Predictions of a model fitted to DFT for known or invented materials (not first-principles results):

crystal, space group, case, method, remark, result
SnSe2, P-3m1, aluminum-on-tin substitution (Al_Sn), ML-r2SCAN+rVV10 with HSE06 band edges, further charges may be stable, charge-state transition level (0/-) referenced to the VBM 0.39 eV
C4H8N2O6U, C2/c, -, ML-r2SCAN+rVV10, -, effective mass (holes) 10.9 m_e
ordered CdTe0.75S0.25, Pmn21, "fluorine-on-sulfur substitution (F_S), optimal growth conditions for forming the defect", ML-r2SCAN+rVV10 with HSE06 band edges, further charges may be stable, defect formation enthalpy with the Fermi energy at midgap 0.93 eV
amorphous Ga12As5Te83, -, -, ML-r2SCAN+D3, a learned potential made the glass, formation energy E_f 0.00 eV per atom
Sr2Mg2Cu, C2/c, -, ML-DFT-r2SCAN, -, estimated electronic band gap 0.00 eV
Fe5Pd4Au (102) surface, P4/mmm, -, ML-DFT-r2SCAN, -, work function 4.58 eV
amorphous Ge31Sb25Te37Se7, -, -, ML-r2SCAN+rVV10, a learned potential made the glass, mass density 5.62 g/cm3
Sr2BiNbO6, P21/c, -, ML-DFT-r2SCAN, -, average electron effective mass 0.71 m_e
Y4Ni2Ga5, P2/m, -, ML-r2SCAN+rVV10, -, rigidity modulus 36.7 GPa
amorphous Fe71P18B11, -, -, ML-DFT-r2SCAN, a learned potential made the glass, mass density 6.96 g/cm3
amorphous Se75Zn18Al7 oxide, -, -, ML-r2SCAN with HSE06's shift, a learned potential made the glass; this method failed a lab check, estimated Tauc gap 4.46 eV
amorphous Zn35Ge34Sn24Ba7 oxide, -, -, ML-r2SCAN+rVV10, a learned potential made the glass, mass density 5.43 g/cm3